Estimates from a network trained on simulations for known or invented materials

With an ML model of the study of a defect (r2SCAN, against HSE06's band edges), we obtain for Sb(S) in Sc2S3 (scandium sesquisulfide) (#70) (remark: further charges may be stable) a formation energy of the defect with the Fermi level at mid-gap, under growth conditions that favour it of 1.59 eV.

With ML-DFT (r2SCAN), we obtain for Sr3Al3Si2Ni4Pd2 (P-4m2) an E_form of -0.54 eV atom⁻¹.

Calculations on Al2Mg17Ba3(11-2) (#12) with ML-DFT (r2SCAN) yield a workfunction of 3.31 eV.

With ML-DFT (r2SCAN), we obtain for the amorphous ZrO2–Al3Fe interface (remark: a learned potential made the glass) a work of adhesion W_ad for rigid separation of 1.95 J/m².

With ML-r2SCAN with HSE06 band edges, we obtain for Cl(O) in ZnTiO3 (zinc metatitanate) (#161) (Δμ at the growth limit of lowest defect ΔH_f) (remark: further charges may be stable) a defect formation enthalpy with the Fermi energy at midgap of 1.25 eV.

Calculations on ScNd3O6(21-31) (#148) with ML-r2SCAN+rVV10 yield a surface formation energy of 1.39 J/m².

With ML-HSE06 + spin-orbit coupling, we obtain for Si0.71875Ge0.21875Sn0.0625/Si0.875Sn0.125 on Si0.5Ge0.5(001) (remark: this method failed a lab check) a hole barrier from Si0.71875Ge0.21875Sn0.0625 into Si0.875Sn0.125 of -0.03 eV.

With ML-RPBE, we obtain for AlLaGe3(10-12) (#194) a CO adsorption energy (RPBE) of -0.47 eV.

With ML-r2SCANh, we obtain for TiY12O20 (#197) an ε_inf of 3.81.

Calculations on BiCd2O6P (#62) (absolute temperature 300 K) with ML-DFT (r2SCAN) yield a lattice thermal conductivity without isotope scattering of 1.67 W/mK.

With ML-r2SCAN+rVV10 with HSE06 band edges, we obtain for the KF(100)/Ba4Sb2O(001) heterointerface a hole barrier from KF into Ba4Sb2O of -6.10 eV.

With ML-r2SCAN+rVV10 with HSE06 band edges, we obtain for monolayer WSi2N4 on TiC(100) (remark: this method failed a lab check) an electron barrier height of 1.39 eV.

Calculations on CoCaGe2 (#63) with ML-PBEsol + spin-orbit coupling yield a room-temperature resistivity of 28.3 μΩ·cm.

With ML-r2SCAN with HSE06 band edges, we obtain for Zr(Tb) in Ag2ErTbSe4 (#35) (remark: further charges may be stable; 4f levels left out) a (+/0) thermodynamic transition level above the valence band edge of 1.21 eV.

Calculations on glassy InScON (37.1 at.% In, 8.7 at.% Sc, 25.5 at.% O and 28.8 at.% N) with ML-r2SCAN with HSE06's shift (remark: a learned potential made the glass; this method failed a lab check) yield an estimated E_g (Tauc) of 1.77 eV.

Calculations on AlO(OH) (P63mc) with ML-hybrid DFT (HSE06) yield an estimated E_g of 7.81 eV.